Output of a DFT surrogate for possibly hypothetical materials.

ML-DFT-r2SCAN gives Cs3ZnVSe5 (C2/m) a volume of 37.2 Å³/atom.